{"compound": "LiS2O7", "space_group": "Pnma, #62", "system": "at 300 K", "method": "ML-r2SCAN meta-GGA", "phonon thermal conductivity of the isotopically pure crystal [W m⁻¹ K⁻¹]": 1.17}
{"compound": "Ba2AlTaO6", "space_group": "Fm-3m, #225", "method": "ML-r2SCAN meta-GGA", "Tr(κ_L)/3 of the isotopically pure material at room temperature (BTE, r2SCAN functional) [W m⁻¹ K⁻¹]": 9.5}